Wherever a method is named below, the value is a machine-learned estimate of what it would give, not a calculation or measurement. Some random noise has been added.

Note on Te on a host lattice site placed at the Y2Au-on-Si(110) interface (remark: an idealized interface): energy of segregation (dopant at the optimal interface site minus dopant in the semiconductor) with ML-predicted r2SCAN is -3.4 eV.
The predicted work of separation (relaxed, with the impurity staying on whichever surface gives the lower energy) for the interface between Ag(001) and rock salt-type TiN(110) containing a sheet density of 6.6e14 Zr atoms per cm² (remark: this method has passed no lab check, and failed one on pairs that react), using ML-predicted r2SCAN+rVV10, is 2.7 J/m2.
Our ML-predicted r2SCAN estimate of the best-site segregation energy for one Ga atom in place of a host Si atom at the SiGe(001) face beneath a layer of ScSi (remark: an idealized interface) is -0.48 eV.
Evaluating the solute segregation energy (energy with the dopant at its preferred interface site less that with it in the semiconductor) for a substitutional In atom placed at the MnSi (FeSi type)-on-SiGe(001) interface (remark: an idealized interface) with ML-predicted r2SCAN gives -1.1 eV.
ML-predicted r2SCAN+rVV10 predicts the work of separation after relaxation for an overlayer of W(110) on B-type pentoxide-type Nb2O5(110) with O at a dose of 2.0e14 cm^-2 at the buried interface (remark: this method failed a lab check: a work of adhesion's change between two substrates) to be about 1.73 J/m2.
Our ML-predicted r2SCAN estimate of the separation energy per unit area (after relaxation, impurity kept on the side that minimizes the energy) for Rh(111) deposited over O impurities at 7.7e14 cm⁻² on LiF(110) (rock salt structure) (remark: not checked against measurements) is 0.3 J/m².
Evaluating the interfacial dopant segregation energy for Ge substituting for Si placed at the NiGe (MnP type)-on-Si(111) interface (remark: an idealized interface) with ML-predicted r2SCAN gives about 0.0 eV.
For reference, the ML-predicted HSE06 binding energy (cost of moving the two defects far apart, all species neutral) for one As atom in place of a host Ge atom next to one S atom in an interstitial position in SiGe is 0.64 eV.
The ML-predicted r2SCAN result for the work of adhesion (energy per area to part the interface into relaxed surfaces, leaving the impurity where the energy is lower) of Au(001) on FeSi-type CoSi(110) with an amount of F equivalent to 1.10 ML where the two meet (remark: not checked against measurements) is 0.0 J/m2.
The relaxed work of separation (cost per unit area of detaching the film, with the impurity on the more favourable face) obtained with ML-predicted r2SCAN for Cu(001)/baddeleyite-type HfO2(-111) with 1.0e15 atoms/cm² of B between film and substrate (remark: not checked against measurements) is 1.0 J/m2.
For one Be atom in place of a host Si atom where Ni2Ge meets Si(110) (remark: an idealized interface), we find the ML-predicted r2SCAN dopant segregation energy (positive if the dopant prefers the semiconductor interior to every interface site) to be -1.77 eV.
The pair binding energy (neutral charge states, negative if unbound) for the nearest-neighbour pair of the Ga-on-Si substitution and Sn occupying one Zr site in zircon, ZrSiO4, according to ML-predicted HSE06, is 0.7 eV.
The entry for rock salt-type NaF(001) coated with Cr(110), with a sheet density of 8.0e14 Mn atoms per cm² at the boundary (remark: this method failed a lab check: a work of adhesion's change between two substrates) records the ML-predicted r2SCAN+rVV10 work of separation (relaxed separated slabs minus the joined interface, per unit area, with the impurity on its preferred side) as about 1.19 J/m².
If you need the best-site segregation energy for the Nb_i defect at the boundary between SiGe(001) and a film of Y (remark: an idealized interface), ML-predicted r2SCAN gives about -1.84 eV.
Checked the ML-predicted HSE06 neutral-pair binding energy (positive when the pair is more stable than its separate neutral parts) for interstitial N paired with substitutional Zr on the In site at nearest-neighbour distance in bixbyite In2O3 and got 1.9 eV.
Entry for interstitial B paired with an extra vanadium atom between lattice sites at nearest-neighbour distance in silicon: ML-predicted HSE06 pair dissociation energy (energy needed to split the neutral pair into isolated neutral defects) = about 2.2 eV.
